Estimated by a model fitted to DFT

Q: What does ML-predicted r²SCAN+rVV10 give for NaCl-type ErAs (100) on cubic CaS (100) (remark: this method failed a lab check: work of separation)?
A: The ideal work of separation (W_sep) is 1.4 J/m².

Task: estimate the ML-predicted r²SCAN+rVV10 result for hexagonal Hf5Al3N (10-10) on tetragonal TiH2 (101).
Answer: ideal work of separation (W_sep) 2.5 J/m²